These calculated values have been blurred a little, so none is exact

| Formula | Space group | System | Method | Remark | Result |
|---|---|---|---|---|---|
| α-Al2O3 | R-3c | C on Al's site next to C on O's site | approximate hybrid DFT (HSE06) | a level of C_Al–C_O may be missing | binding energy (positive if they attract) (between neutral defects) 5.6 eV |
| diamond cubic Si | - | pair made of an interstitial Ni atom and substitutional S | approximate hybrid DFT (HSE06) | - | binding energy (positive if they attract) (S_Si(0) + Ni_i(0) → S_Si–Ni_i(0)) 0.56 eV |
| 4H-SiC | - | pair made of P on the Si site and Mg on the Si site | approximate hybrid DFT (HSE06) | - | binding energy (positive if they attract) (Mg_Si(-2) + P_Si(+1) → Mg_Si–P_Si(-1)) 1.1 eV |
| monoclinic HfO₂ | P2₁/c, no. 14 | pair made of an O vacancy defect and Sc on the Hf site | approximate hybrid DFT (HSE06) | - | binding energy (positive if they attract) (Sc_Hf(-1) + v_O(+1) → Sc_Hf–v_O(0)) 0.94 eV |